formula, space group, functional, spin splitting of the valence band [meV]
SbOCl₃, #12, ML-r2SCAN with spin–orbit coupling, 0.00
C₂H₉InKN, #6, ML-r2SCAN with spin–orbit coupling, 0.53
Ba₂PF, #164, ML-r2SCAN with spin–orbit coupling, 0.00
CsHgAlSe₃, #14, ML-r2SCAN with spin–orbit coupling, 0.00